Machine-learning estimates, not calculations

2H-MoS2, Ti_Mo substitution beside a Sr_Mo substitution by surrogate HSE06 (remark: shallow levels aren't counted) => -1/-2 ionization level above the VBM 0.78 eV
beta-Ga2O3 (space group C2/m), Be on Ga's site next to Y on Ga's site by ML-estimated HSE06 (remark: shallow levels aren't counted) => +1/0 thermodynamic level (from VBM) 0.7 eV
2H-AlN, vacancy on the Al sublattice next to Fe on the Al sublattice by ML-estimated HSE06 (remark: shallow levels aren't counted) => +1/0 thermodynamic level (from VBM) 0.93 eV
α-Al2O3, first-neighbour pair formed by the In_Al substitutional defect and W occupying one Al site by estimated HSE06 (remark: shallow levels aren't counted) => +2/+1 level relative to the VBM 3.39 eV
4H-SiC, nearest-neighbour pair of Ga substituting for Si and Sr at a site normally held by C by estimated HSE06 (remark: shallow levels aren't counted) => transition level above valence band (+3/+1) 0.72 eV
zincite (ZnO), substitutional As on the O sublattice next to a Cu atom occupying a Zn site by estimated HSE06 (remark: shallow levels aren't counted) => transition level above valence band (+3/+2) 0.25 eV
C (space group Fd-3m), complex of an I_C substitution and a Cr atom at an interstitial site by ML-predicted HSE06 (remark: shallow levels aren't counted) => thermodynamic +5/+3 level above the valence band 0.14 eV
HfO2 (space group Pca21), complex of an Ag_Hf substitution and substitutional zirconium on the hafnium sublattice by estimated HSE06 (remark: shallow levels aren't counted) => transition level for +2/+1 relative to the VBM 0.33 eV
bixbyite Y2O3, nearest-neighbour configuration of one F atom in place of a host O atom and a single Li interstitial by ML-HSE06 (remark: shallow levels aren't counted) => position of the +2/0 level above the VBM 4.62 eV
bixbyite In2O3, N on O's site next to Y on In's site by surrogate HSE06 (remark: shallow levels aren't counted) => ε(0/-1) above the valence band maximum 2.04 eV
crystalline InGaZnO4, with Ga and Zn ordered in rows, Mg at a site normally held by Zn immediately neighbouring one B atom in place of a host In atom by ML-HSE06 (remark: shallow levels aren't counted) => (+1/0) level measured from the valence band maximum 0.35 eV
diamond cubic Si, complex of substitutional aluminum on the silicon sublattice and a vacant silicon site by surrogate HSE06 (remark: shallow levels aren't counted) => position of the 0/-1 level above the VBM 0.57 eV
Hf0.5Zr0.5O2 in hafnia's polar orthorhombic form, with Hf and Zr in alternate (001) planes, complex of an As_Hf substitution and rhenium on the zirconium site by estimated HSE06 (remark: shallow levels aren't counted) => 0/-1 charge-state transition energy above the VBM 3.83 eV
wurtzite GaN, Zn_Ga-Co_i complex by estimated HSE06 (remark: shallow levels aren't counted) => thermodynamic charge transition level (+2/+1) from the valence band 0.53 eV
β-Si3N4, Ba on Si's site next to Hf on Si's site by estimated HSE06 (remark: shallow levels aren't counted) => transition level above valence band (+2/+1) 0.09 eV
c-BN, W occupying one B site with an empty N lattice site as its nearest neighbour by ML-HSE06 (remark: shallow levels aren't counted) => E(+3/+2) − E_VBM 1.18 eV
zircon, ZrSiO4, beryllium atom occupying a silicon site paired with a Re_Si substitution by surrogate HSE06 (remark: shallow levels aren't counted) => thermodynamic +2/+1 level above the valence band 0.63 eV
zinc-blende SiGe, extra Cr atom between lattice sites as a nearest neighbour of the V_Si defect, an ordered alloy by estimated HSE06 (remark: shallow levels aren't counted) => -1/-2 thermodynamic level (from VBM) 0.9 eV
quartz-type GeO2, Si in place of one Ge atom paired with an Y atom occupying a Ge site by ML-estimated HSE06 (remark: shallow levels aren't counted) => ε(0/-1) − E_V 1.95 eV
alpha-quartz SiO2 (space group P3221), nearest-neighbor pair of substitutional Sr on the Si sublattice and Sc replacing a Si atom by ML-HSE06 (remark: shallow levels aren't counted) => transition level above valence band (-1/-2) 3.7 eV
Cu2O (space group Pn-3m), H_i-Li_i pair by estimated HSE06 (remark: shallow levels aren't counted) => transition level above valence band (+1/0) 0.63 eV
orthorhombic Si2N2O, Ca_Si-Mn_Si pair by ML-HSE06 (remark: shallow levels aren't counted) => (-3/-4) level measured from the valence band maximum 5.08 eV
cubic Sc2O3 (space group Ia-3), Mg_Sc-Sr_Sc pair by ML-predicted HSE06 (remark: shallow levels aren't counted) => energy of the 0/-1 transition above the valence band top 1.2 eV
zinc-blende InP (space group F-43m), Ga_In-V_In complex by estimated HSE06 (remark: shallow levels aren't counted) => transition level above valence band (-2/-3) 1.05 eV
zinc-blende GaAs, B_Ga substitutional defect adjacent to interstitial N by ML-estimated HSE06 (remark: shallow levels aren't counted) => energy of the 0/-1 transition above the valence band top 0.64 eV
baddeleyite (ZrO2), Re on Zr's site next to Ti on Zr's site by ML-HSE06 (remark: shallow levels aren't counted) => energy of the +1/0 transition above the valence band top 3.53 eV
rhombohedral LaAlO3 (space group R-3c), substitutional tantalum on the lanthanum sublattice beside gallium in place of one oxygen atom by ML-estimated HSE06 (remark: shallow levels aren't counted) => transition level above valence band (+1/0) 3.98 eV
hexagonal La2O3 (space group P-3m1), first-neighbour pair formed by the Sn-on-La substitution and the Ni_i defect by surrogate HSE06 (remark: shallow levels aren't counted) => transition level above valence band (+3/+2) 2.15 eV
wurtzite BeO (space group P63mc), F interstitial paired with interstitial Na by surrogate HSE06 (remark: shallow levels aren't counted) => transition level above valence band (+1/0) 1.51 eV